Surrogate-model predictions

Crystal & Functional & Remark & Separation work [J/m^2] \\
\hline
MgMoN2 (10-10) on top of ScAl3N4 (010) [wurtzite (11-20)] & ML-estimated r2SCAN+rVV10 & - & 1.38 \\
cubic GeTe (100) on top of NiO (100) & ML-estimated r2SCAN+rVV10 & - & 0.84 \\
ZrC (100) on top of TiSi2 (111) [Fddd] & ML-estimated r2SCAN+rVV10 & - & 2.42 \\
V (100) on top of TaB2 (0001) & ML-estimated r2SCAN+rVV10 & - & 6.05 \\
Pt (100) on top of TiIr3 (110) & ML-estimated r2SCAN+rVV10 & - & 5.61 \\
Na (100) on top of Hf3Te2 (001) & ML-estimated r2SCAN+rVV10 & - & 0.5 \\
Au (100) on top of CaMoO4 (001) & ML-estimated r2SCAN+rVV10 & this method failed a lab check: work of separation & 0.53 \\
Nb3S4 (11-20) on top of BaAl2Te4 (100) & ML-estimated r2SCAN+rVV10 & this method failed a lab check: work of separation & 0.57 \\
HoTe (100) on top of TaNi3 (010) & ML-estimated r2SCAN+rVV10 & - & 2.97 \\
P6/mmm AlB2(0001) on P4/nmm AcOCl(001) & ML-estimated r2SCAN+rVV10 & this method failed a lab check: work of separation & 0.35 \\
AlB2 (10-11) on top of AuSn (0001) & ML-estimated r2SCAN+rVV10 & - & 1.84 \\
BaNb4O6 (001) on top of KLaS2 (10-14) & ML-estimated r2SCAN+rVV10 & this method failed a lab check: work of separation & 1.81 \\
RbNdS2 (0001) on top of SnSb2Te4 (0001) & ML-estimated r2SCAN+rVV10 & - & 0.31 \\
TiTc (111) on top of cubic CdSe (111)A & ML-estimated r2SCAN+rVV10 & this method failed a lab check: work of separation & 2.6 \\
Fm-3m CsF(100) on F-43m GaSb(110) & ML-estimated r2SCAN+rVV10 & - & 0.18 \\
P42/mnm IrO2(100) on Pm-3n Cr3Si(100) & ML-estimated r2SCAN+rVV10 & - & 4.69 \\